Surrogate-model predictions

Within ML-r²SCAN+rVV10, SrPd$_{2}$(100) on a Pd$_{13}$Te$_{3}$(100) substrate is found to have an ideal work of separation (W$_{sep}$) of 2.88 J/m².

Within ML-r²SCAN+rVV10, P4/mmm CuAu(101) on Pnma TiSi(210) is found to have an ideal work of separation (W$_{sep}$) of 2.6 J/m².

WC(10$\bar{1}$0) on a hexagonal Si$_{3}$N$_{4}$(10$\bar{1}$0) substrate was studied in ML-r²SCAN+rVV10 (remark: this method failed a lab check: work of separation), where its ideal work of separation (W$_{sep}$) equals 2.59 J/m².

Within ML-r²SCAN+rVV10, Pmmn Cu3Sn(100) on Fm-3m Co(111) is found to have an ideal work of separation (W$_{sep}$) of 3.04 J/m².